Surrogate-model predictions

Crystal; Symmetry; Case; Theory; Remark; Result
w-AlN; -; complex of Ta on the Al site and an O interstitial defect; ML-predicted HSE06; shallow levels aren't counted; (0/2+) charge transition level below the CBM 3.82 eV
molybdenite (MoS2); P6_3/mmc; complex of Si on the Mo site and Sn on the Mo site; ML-predicted HSE06; shallow levels aren't counted; (−/0) charge transition level below the CBM 1.39 eV
rutile SnO2; P4_2/mnm; complex of Ba on the Sn site and In on the Sn site; surrogate HSE06; shallow levels aren't counted; (−/0) charge transition level below the CBM 1.83 eV
zinc blende GaAs; -; complex of Al on the Ga site and Si on the As site; ML-predicted HSE06; shallow levels aren't counted; (−/0) charge transition level below the CBM 1.34 eV
periclase (MgO); -; complex of C on the O site and a Cl interstitial defect; estimated HSE06; shallow levels aren't counted; (0/+) charge transition level below the CBM 3.37 eV
wurtzite ZnO; P6_3mc; complex of C on the Zn site and a Li interstitial defect; estimated HSE06; shallow levels aren't counted; (+/3+) charge transition level below the CBM 0.83 eV
rutile TiO2; -; complex of Be on the Ti site and a C interstitial defect; estimated HSE06; shallow levels aren't counted; (0/2+) charge transition level below the CBM 1.06 eV
β-Ga2O3; C2/m; complex of Fe on the Ga site and Na on the Ga site; ML-predicted HSE06; shallow levels aren't counted; (2−/−) charge transition level below the CBM 2.42 eV
α-quartz SiO2; -; complex of Fe on the Si site and a Fe interstitial defect; surrogate HSE06; shallow levels aren't counted; (2−/−) charge transition level below the CBM 0.08 eV
HfO2; Pca2_1; complex of N on the O site and S on the O site; surrogate HSE06; shallow levels aren't counted; (3+/5+) charge transition level below the CBM 4.77 eV
h-BN; P6_3/mmc; complex of Ta on the B site and a H interstitial defect; surrogate HSE06; shallow levels aren't counted; (−/0) charge transition level below the CBM 0.91 eV
C; Fd-3m; complex of a substitutional O dopant and a C self-interstitial; ML-predicted HSE06; shallow levels aren't counted; (+/2+) charge transition level below the CBM 4.99 eV
m-ZrO2; -; complex of P on the O site and a Li interstitial defect; ML-estimated HSE06; shallow levels aren't counted; (6+/8+) charge transition level below the CBM 3.97 eV
c-Si; -; complex of a substitutional Zn dopant and a N interstitial defect; ML-estimated HSE06; shallow levels aren't counted; (−/0) charge transition level below the CBM 0.66 eV
2H-WSe2; -; complex of Ga on the W site and Ga on the W site; estimated HSE06; shallow levels aren't counted; (2−/−) charge transition level below the CBM 0.8 eV
β-Si3N4; -; complex of Mn on the Si site and Sc on the Si site; ML-HSE06; shallow levels aren't counted; (−/0) charge transition level below the CBM 3.93 eV
cubic BAs; F-43m; Li on B's site next to Sn on B's site; ML-estimated HSE06; shallow levels aren't counted; (0/+) charge transition level below the CBM 1.52 eV
HfZrO4; Pc; Re on Zr's site next to interstitial Na, an ordered alloy; ML-predicted HSE06; shallow levels aren't counted; (2−/−) charge transition level below the CBM 0.73 eV
Cu2O; Pn-3m; Ge on Cu's site next to P on Cu's site; ML-HSE06; shallow levels aren't counted; (−/0) charge transition level below the CBM 0.16 eV